Surrogate-model predictions

When one Ni atom in an interstitial position directly beside a single C atom replacing Hf in monoclinic HfO2 is calculated with ML-estimated HSE06 (remark: shallow levels aren't counted), the ε(+4/+3) measured down from the conduction band edge is 5.52 eV.